Estimated by a model fitted to DFT

SnO2(100) [P4_2/mnm]/CuInO2(01-12) [R-3m] interface; estimated r²SCAN+rVV10; work of interfacial separation: 1.54 J m⁻²